Estimates, from a fitted model

Columns: ML-estimated formation enthalpy [eV per atom]; ML-estimated volume per atom [Å³]; ML-estimated Young modulus [GPa]
SmLaS₃ = -2.41, 24.0, 90
ReCs₂Br₆ = -1.27, 34.3, 17
NaBr₀.₁₆I₀.₈₄ = -1.54, 32.9, 22
Ga₇Se₁₀ = -0.86, 24.5, 59
Ag₅La = -0.17, 20.5, 67
BeP₂I₈ = -0.25, 39.4, 13
AuAl (Pm3̄m) = -0.40, 16.67, 110
YbSc2 (P63/mmc) = -0.06, 29.1, 51
Mn₀.₄₁₄Co₁.₆₅₆Cu₀.₉₂S₄ = -0.54, 15.73, 100
CrHf = -0.06, 16.91, 130
MgSeO₄ = -1.67, 12.03, 110
FeNi2 (I4/mmm) = -0.08, 11.30, 210
TmFO = -4.23, 12.67, 190
NaHg3 = -0.25, 23.3, 23
AlAgNi₂ = -0.29, 13.03, 160
TiCo₂Si₀.₉₅Ge₀.₀₅ = -0.66, 11.87, 250
Zr₀.₃Sn₀.₇Br₂.₈₇ = -1.14, 32.9, 19
K₃ClO₅ = -1.24, 16.93, 27
HfTeO4 = -2.47, 13.96, 100
Mo₃Ca = 0.13, 18.44, 160
NiPBr₇ = -0.49, 30.8, 17
LiP₄ClO₆ = -1.96, 15.82, 33
Ni₂Nb = -0.23, 13.07, 220
Co0.92Mn0.08S0.89 = -0.53, 14.38, 150